ML-r2SCAN meta-GGA gives YLaSb2O8 (Cmmm) an elastic constant (C33) of 353 GPa.
ML-r2SCAN meta-GGA gives Ir8Cu2In5Al5 (P4/mmm) an elastic constant (C33) of 247 GPa.
ML-r2SCAN meta-GGA gives Ni3Ag (P63/mmc) an elastic constant (C33) of 291 GPa.
ML-r2SCAN meta-GGA gives SnZn3IrLa3Si (Amm2) an elastic constant (C33) of 114 GPa.
ML-r2SCAN meta-GGA gives Ru2InMg4Y7Ba (I4/mmm) an elastic constant (C33) of 61 GPa.
ML-r2SCAN+U and HSE06 gives K3NaTaV3Se4O20 (P212121) an elastic constant (C33) of 54 GPa.
ML-r2SCAN meta-GGA gives Ca3Ba2O6 (C2/c) an elastic constant (C33) of 139 GPa.
ML-r2SCAN meta-GGA predicts that Mg4Ni4Ba (I4/m) has an elastic constant (C33) of 103 GPa.
ML-r2SCAN meta-GGA predicts that Ir10Ba7 (R-3m) has an elastic constant (C33) of 93 GPa.
ML-r2SCAN+rVV10 predicts that Cl6NiPd2 (C2/m) has an elastic constant (C33) of 36 GPa.
ML-r2SCAN meta-GGA gives Al2Cu9Nd (I41/amd) an elastic constant (C33) of 192 GPa.
ML-r2SCAN meta-GGA gives Y10Ge3S3 (P-62m) an elastic constant (C33) of 139 GPa.
ML-r2SCAN meta-GGA predicts that Mo5Al4Ti (P4/mmm) has an elastic constant (C33) of 249 GPa.
ML-r2SCAN meta-GGA gives Sn3Zn6Ca2 (P-62m) an elastic constant (C33) of 99 GPa.
ML-r2SCAN meta-GGA predicts that La2Ru4InSb3 (P-4m2) has an elastic constant (C33) of 184 GPa.
ML-r2SCAN meta-GGA gives AuCa3Pt (C2/m) an elastic constant (C33) of 61 GPa.